# Learned estimates of DFT results for known or invented materials (not first-principles results)

KCeP4O12 [No. 4] by ML-r2SCAN+U and HSE06 -> total (electronic + ionic) dielectric constant 7.0
AgZr2O5 [No. 21] by ML-r2SCAN -> estimated band-gap energy 0.38 eV
Ca2Ni [P6222] by ML-r2SCAN -> E_f 0.02 eV atom⁻¹
Sr6SiTi5O18(11-20) [No. 156] by ML-r2SCAN+rVV10 -> surface formation energy 1.46 J m-2